Surrogate-model predictions for possibly hypothetical materials

triclinic C₂₀H₁₆ClNO [P-1] was studied in ML-r2SCAN+rVV10 shifted to the HSE06 gap, where its static index of refraction (electronic only) equals 1.86. Within ML-r2SCAN+U+rVV10, hexagonal RbNiBr₃ (rubidium nickel tribromide) [P6₃/mmc] is found to have a ⟨ω_ph⟩ of 106 cm^-1. Within ML-DFT-r2SCAN, orthorhombic La₇NdSi₅Bi [Pbcn] is found to have a CIE L* of 74.0. Within ML-r2SCAN+U, hexagonal ZnSn(BO₃)₂ [P6₃mc] is found to have a vib. free energy (100 K) of 98.7 meV per atom. Within ML-r2SCAN with HSE06 band edges, the IrTe₂/AlN(10-10) metal-semiconductor junction (remark: this method failed a lab check) is found to have a Schottky barrier to the valence band of 2.54 eV. trigonal Ca₂Al₂Ge₂Te [P3m1] was studied in ML-DFT-r2SCAN, where its largest ω_LO among the polar modes equals 355 cm^-1. Within ML-DFT-r2SCAN, orthorhombic Nd₂IrO₅ [Immm] (remark: 4f moments left out) is found to have a spin polarization ratio at the Fermi energy (absolute value) of 1.0 %. Within ML-r2SCAN+rVV10, rhombohedral CsSmS₂ [R-3m] (calculated at 300 K) is found to have a κ_L along c of 2.60 W m-1 K-1. The (110) surface of Tl3AsSe2S [Pmn21] (from the bulk band edges) was studied in ML-DFT-HSE06, where its CBM depth below vacuum equals 3.75 eV. tetragonal La₂RhIr₃Sn₄ [P-4m2] was studied in ML-DFT-r2SCAN, where its SOC-corrected cohesive energy equals 5.13 eV atom⁻¹. Within ML-r2SCAN+rVV10, NH4B3H8 [Cmcm] is found to have a V/N of 8.11 A^3/atom. Within ML-r2SCAN+rVV10 shifted to the HSE06 gap, C16H16N2S2 [P-1] is found to have an Abbe number V_d of 16.4. Within ML-DFT-r2SCAN, a (110) slab of cubic Cs₂K₂Ba₅O₇ [I-43m] is found to have a predicted forbidden gap width at the crystal surface of 1.54 eV. V_Mg in hexagonal Mg₂Zr₃O₈ [P6₃mc] (Δμ at the growth limit of lowest defect ΔH_f) was studied in ML-r2SCAN with HSE06 band edges (remark: further charges may be stable), where its E_form at the VBM (q = +1) equals 3.05 eV. BiZn6Si6 [P6/mmm] was studied in ML-DFT-r2SCAN, where its SOC-corrected cohesive energy equals 2.74 eV atom⁻¹. monoclinic Zr₁₀Sn₃Sb₅Pd₂ [Pm] was studied in ML-DFT-r2SCAN, where its K/G equals 2.34.